Neither calculated nor measured, every value below is a machine-learned model's estimate of what the named method would find. Some random noise has been added.

This section concerns the (Cl_O–S_i) defect complex in anatase (TiO2), whose association energy (neutral defects, positive means attraction) in ML-DFT-HSE06 is 1.83 eV.
Modelling the V_Te–Ti_Zn pair in cubic ZnTe (F-43m, No. 216) with ML-DFT-HSE06, one finds that the E_bind (neutral pair from neutral constituents, energy cost of separating the pair) is 0.7 eV.
For the Cl-Hf pair (Cl(O)–Hf(La)) in hexagonal La₂O₃, the binding energy (positive if they attract) (between neutral defects) expected from ML-DFT-HSE06 is about 1.15 eV.
As for a nearest-neighbor V_B–Au_B pair in h-boron nitride, the Eb for neutral pair from neutral constituents (positive if bound) with ML-DFT-HSE06 comes out at 5.12 eV.
Question: For the fluorine-phosphorus pair (F_i–P_O) in rutile (TiO2), what is the pair binding energy (isolated defects minus complex) for neutral pair from neutral constituents in ML-DFT-HSE06? Answer: about 3.2 eV.
The table lists the ML-DFT-HSE06 E_bind (neutral defects, isolated defects minus complex) for the complex formed by an interstitial B atom and an interstitial Au atom in 4H-SiC as about 2.2 eV.
The entry for Si substituting for F adjacent to vanadium substituting for Ca in CaF$_{2}$ (Fm$\bar{3}$m) records the ML-DFT-HSE06 pairing energy (neutral defects, positive = bound) as 4.4 eV.
The value we adopt for the ML-DFT-HSE06 binding energy (positive if they attract) (between neutral defects) of a manganese–sulfur defect pair (Mn_i–S_i) in MgO is about 5.5 eV.
The ML-DFT-HSE06 binding energy (> 0 is attractive) for neutral defects for an Ag_W-Hᵢ pair in 2H-tungsten diselenide is 1.37 eV.
ML-DFT-HSE06 association energy (neutral pair from neutral constituents, energy cost of separating the pair) for interstitial Nb next to the N vacancy in c-BN: about 7.3 eV.
We report the ML-DFT-HSE06 pair binding energy (neutral charge states, negative if unbound) for monolayer MoTe2 with the F_Mo substitutional defect sitting right next to one F atom in place of a host Mo atom as 1.5 eV.
With ML-DFT-HSE06, the E_bind (neutral pair from neutral constituents, positive means attraction) for a substitutional N impurity at the Se site neighboring an interstitial C atom in 2H-WSe2 is about 1.43 eV.
With ML-DFT-HSE06, the association energy for neutral pair from neutral constituents (isolated defects minus complex) for the (Sb_O + N_O) complex in rhombohedral perovskite LaAlO3 is 1.1 eV.
As for a complex of an O interstitial and F on the O site (Oᵢ–F_O) in rhombohedral LAO (R3̄c), the E_b for neutral defects (energy cost of separating the pair) with ML-DFT-HSE06 comes out at about 3.3 eV.
ML-DFT-HSE06 E$_b$ (neutral defects, positive if bound) for the $\mathrm{Fe_{Zr}}$-$\mathrm{Mo_{i}}$ associate in zircon-type ZrSiO$_4$: 8.6 eV.
